Calculated results with some random noise added

monoclinic HfO2, nearest-neighbor pair of a H_i interstitial and Ca on the Hf site / approximate HSE06 (remark: the host may rearrange around Ca_Hf–H_i(+1)) / transition level above valence band (+1/-1): 0.83 eV